{"compound": "Mg8Hg3GeS12", "space_group": "No. 1", "method": "ML-r2SCAN meta-GGA", "electronic permittivity by r2SCAN": 5.04}
{"compound": "Hf5Ge2S10", "space_group": "No. 176", "method": "ML-r2SCAN+rVV10", "energy of formation [eV/atom]": -1.44}
{"compound": "junction between β-Al1.25In0.5Ga0.25O3 and β-(AlxGa1−x)2O3 (x = 0.375) on β-Al1.5In0.25Ga0.25O3(010)", "method": "an ML model of a dielectric-dependent hybrid with spin–orbit coupling", "remark": "this method failed a lab check", "electron barrier from the first layer into the second [eV]": 0.47}
{"compound": "melt-quenched amorphous Ge–Si–Te–Se (12 at.% Ge, 20 at.% Si, 44 at.% Te and 24 at.% Se)", "method": "ML-r2SCAN meta-GGA", "remark": "a learned potential made the glass", "static dielectric constant": 11.4}
{"compound": "VSi2 deposited on O-terminated diamond(111)", "method": "ML-r2SCAN with HSE06 band edges", "remark": "this method failed a lab check", "electron barrier [eV]": 2.79}
{"compound": "Fr2LiEuI6", "space_group": "Fm-3m", "method": "ML-r2SCAN+rVV10", "plasma frequency [eV]": 0.84}
{"compound": "C11H10N4O3S2", "space_group": "No. 2", "system": "temp. 300 K", "method": "ML-r2SCAN meta-GGA", "isotopically pure lattice thermal conductivity [W/(m K)]": 1.47}
{"compound": "K3Y3ZrO8", "space_group": "No. 166", "method": "ML-HSE06 hybrid DFT", "predicted band gap [eV]": 5.48}
{"compound": "Pt8Al2P", "space_group": "No. 71", "method": "ML-r2SCAN meta-GGA", "energy of formation [eV/atom]": -0.61}
{"compound": "La5Pb3Se", "space_group": "P63/mcm", "method": "ML-HSE06 hybrid DFT", "predicted band gap [eV]": 0.00}
{"compound": "melt-quenched amorphous titanium silicon oxide (Si/(Ti+Si) = 0.42)", "method": "ML-r2SCAN meta-GGA", "remark": "a learned potential made the glass", "formation energy [eV/atom]": -2.93}
{"compound": "cubic TbHg(110)/orthorhombic SrZnO2(101) contact, coincidence cell 2", "method": "ML-r2SCAN+rVV10 with HSE06 band edges", "remark": "this method failed a lab check; 4f levels left out", "electron barrier [eV]": 0.28}
{"compound": "NiCu5Au4", "space_group": "P4/mmm", "method": "ML-r2SCAN meta-GGA", "plasma frequency [eV]": 6.79}
{"compound": "Zr3Sc2Al2Co5Ir", "space_group": "No. 160", "system": "Al and Co on each other's sites, charge: 0", "method": "ML-r2SCAN meta-GGA", "energy to exchange two nearby atoms [eV]": 0.46}
{"compound": "Ni2W(CN)8", "space_group": "No. 140", "method": "ML-r2SCAN meta-GGA", "mean lattice thermal conductivity with one isotope of each element at 300 K by the Boltzmann equation in r2SCAN [W/(m K)]": 2.56}
{"compound": "Zn(0001) on Ta-ended Ta2N(10−11) (ε-Fe2N structure)", "method": "ML-r2SCAN+rVV10", "remark": "this method failed a lab check", "work of separation [J/m²]": 3.40}
{"compound": "PdCuSb4", "space_group": "P21/c", "system": "(001) surface", "method": "ML-r2SCAN meta-GGA", "surface energy [J/m2]": 0.59}
{"compound": "NiTe2/BiOBr monolayer junction", "method": "ML-r2SCAN+rVV10", "unrelaxed work of separation [J/m²]": 0.24}
{"compound": "Tl2ZnVS4", "space_group": "No. 70", "method": "ML-r2SCAN+rVV10", "energy of formation [eV/atom]": -0.79}
{"compound": "melt-quenched amorphous SiCN (atomic ratio Si:C:N = 4:92:4, mass density 2.285 g cm⁻³)", "method": "ML-r2SCAN+rVV10", "remark": "a learned potential made the glass", "Young's modulus [GPa]": 265}
{"compound": "Th7Ta2Nb8B34 (101)", "space_group": "No. 121", "method": "ML-RPBE", "adsorption energy of N by RPBE [eV]": -1.63}
{"compound": "AlGaP2", "space_group": "P-4m2", "method": "ML-r2SCAN meta-GGA", "electronic permittivity": 8.4}
{"compound": "NbFe2", "space_group": "Fd-3m", "system": "(211) surface", "method": "ML-RPBE", "adsorption energy of O by RPBE [eV]": -2.08}
{"compound": "YMgIr4", "space_group": "F-43m", "method": "ML-r2SCAN meta-GGA", "bulk modulus [GPa]": 215}
{"compound": "HoGeIrPt", "space_group": "No. 187", "method": "ML-r2SCAN meta-GGA", "plasma frequency [eV]": 4.25}
{"compound": "Sr9B6Te15W4", "space_group": "I4/mmm", "system": "(001) surface", "method": "ML-r2SCAN meta-GGA", "surface energy [J/m2]": 0.21}
{"compound": "TiAl(101) on CaWO4(001) (scheelite structure)", "method": "ML-r2SCAN+rVV10 with HSE06 band edges", "electron barrier [eV]": 0.98}
{"compound": "zeta′-Au5Sn", "method": "ML-PBEsol with spin–orbit coupling", "phonon-limited resistivity at 300 K [μΩ cm]": 16.3}
{"compound": "Mg2GaN", "space_group": "No. 194", "method": "ML-r2SCAN meta-GGA", "plasma energy in r2SCAN [eV]": 4.71}
{"compound": "AgNi2AsO6 (10-11)", "space_group": "No. 146", "system": "from the bulk band edges", "method": "ML-r2SCAN meta-GGA", "ionization energy [eV]": 6.06}
{"compound": "GeSnO3", "space_group": "R3m", "system": "(21-31) surface", "method": "ML-r2SCAN meta-GGA", "surface energy [J/m2]": 0.50}
{"compound": "BAlN2", "space_group": "No. 122", "system": "point defect V_Al (q = 0), Al-rich regime", "method": "ML-r2SCAN meta-GGA", "defect formation energy [eV]": 8.57}